Estimated by a model fitted to DFT

Calculations on the F–F complex ($\mathrm{F_{N}}$–$\mathrm{F_{N}}$) in hexagonal BN with ML-HSE (remark: shallow levels aren't counted) yield a (+2/+1) CTL below the CBM of 3.22 eV.
With ML-predicted r²SCAN, we obtain for Be migration by the vacancy mechanism in Mo [Im-3m] (bcc, on Mo's site, paired with a vacancy of Mo) a migration barrier of 1.32 eV.
With surrogate HSE, we obtain for the Te–Y complex ($\mathrm{Te_{N}}$–$\mathrm{Y_{Al}}$) in wurtzite AlN [P6$_{3}$mc, no. 186] a complex binding energy (positive = bound) for ($\mathrm{Te_{N}}$-$\mathrm{Y_{Al}}$)$^{+2}$ from $\mathrm{Te_{N}}^{+2}$ + $\mathrm{Y_{Al}}^{0}$ of 0.51 eV.
Calculations on the C–N complex ($\mathrm{C_{O}}$–$\mathrm{N_{i}}$) in anatase TiO$_{2}$ [I4$_{1}$/amd, no. 141] with ML-estimated HSE (remark: shallow levels aren't counted) yield an acceptor ionization energy (0/-1) of 3.48 eV.